Estimated by a model fitted to DFT

Formula	Space group	System	Functional	Remark	Result
diamond cubic Si	Fd-3m	interstitial C next to interstitial Na	ML-predicted HSE06	shallow levels aren't counted	(-/0) CTL above the VBM 1.09 eV
4H-silicon carbide	P63mc, No. 186	Ti(C)–O(Si) complex	estimated HSE06	-	complex binding energy (positive if bound) for neutral pair from neutral constituents 2.68 eV
ordered Hf0.5Zr0.5O2	Pc, No. 7	V(Zr)–Zr(Hf) complex, ordered alloy phase	surrogate HSE06	-	complex binding energy (positive if bound) for (Zr(Hf)–V(Zr))^0 from Zr(Hf)^0 + V(Zr)^0 0.14 eV
monoclinic HfO2	P21/c	As on Hf's site next to N on O's site	estimated HSE06	-	complex binding energy (positive if bound) for (As(Hf)–N(O))^4+ from As(Hf)^+ + N(O)^3+ 1.12 eV
wurtzite GaN	P63mc	Al on Ga's site next to Si on N's site	ML-HSE06	shallow levels aren't counted	(-/0) CTL above the VBM 1.51 eV
aluminum nitride	-	Cl(N)–Be(Al) complex	estimated HSE06	-	complex binding energy (positive if bound) for (Be(Al)–Cl(N))^+ from Be(Al)^- + Cl(N)^2+ 2.26 eV
zinc-blende GaAs	F-43m	Cl on As's site next to interstitial F	ML-HSE06	-	complex binding energy (positive if bound) for (Cl(As)–F(i))^- from Cl(As)^0 + F(i)^- 0.61 eV
β-Ga2O3	C2/m	C on Ga's site next to a vacancy of O	ML-HSE06	-	complex binding energy (positive if bound) for neutral pair from neutral constituents 0.61 eV
low quartz (silica)	-	As(Si)–Ag(Si) complex	ML-HSE06	-	complex binding energy (positive if bound) for (Ag(Si)–As(Si))^- from Ag(Si)^2- + As(Si)^+ 2.36 eV
monoclinic ZrO2	P21/c	B on Zr's site next to La on Zr's site	estimated HSE06	-	complex binding energy (positive if bound) for (B(Zr)–La(Zr))^+ from B(Zr)^+ + La(Zr)^0 1.82 eV
alumina	R-3c, No. 167	strontium–vacancy pair moving on the aluminum sublattice, corundum, q=-4	ML-estimated r2SCAN	-	migration barrier 2.67 eV
anatase TiO2	I41/amd	Cu on Ti's site next to interstitial F	estimated HSE06	-	complex binding energy (positive if bound) for E_F at midgap 0.5 eV
zircon-type ZrSiO4	-	Sn(Zr)–Nb(Si) complex	ML-predicted HSE06	-	complex binding energy (positive if bound) for (Nb(Si)–Sn(Zr))^- from Nb(Si)^0 + Sn(Zr)^- 0.99 eV